compound, symmetry, system, functional, remark, result
Zr6Sc3C8, R-3, (0001)-oriented surface, ML-DFT (r2SCAN), -, surface energy per unit area 1.5 J/m²
face-centered cubic Pt (110) contact on trirutile ZnSb2O6 (100), -, -, ML-r²SCAN+rVV10 with HSE06 band edges, this method failed a lab check, n-type Schottky barrier 0.3 eV
iridium, Fm-3m, dilute limit of Si doping, ML-DFT (r2SCAN), -, heat of solution ΔH_sol from the pure element -0.4 eV
CaRh3Bi6, P-31m, "neutral Ca vacancy, Ca-rich", ML-DFT (r2SCAN), -, defect formation energy 2.4 eV
"In0.375Al0.4375Ga0.1875As/Zn0.875Cd0.125Te0.1875Se0.8125 heterostructure, coherently strained to (110)-oriented InP", -, -, ML-HSE06 + SOC, this method failed a lab check, VBO (In0.375Al0.4375Ga0.1875As relative to Zn0.875Cd0.125Te0.1875Se0.8125) 0.5 eV
Zr7Ba2O16, R-3, Zr-site Al, ML-r²SCAN with HSE06 band edges, further charges may be stable, (0/-) defect level above the top of the valence band 1.2 eV
RhFe2Hf, P4/mmm, "neutral Fe vacancy, Fe-rich regime", ML-DFT (r2SCAN), -, defect formation energy 1.3 eV
"Al0.125Ga0.875As0.375Sb0.625/Ge0.625Si0.375 heterostructure, coherently strained to (001)-oriented B", -, -, ML-HSE06 + SOC, this method failed a lab check, CBO (Si0.375Ge0.625 relative to Al0.125Ga0.875As0.375Sb0.625) -0.1 eV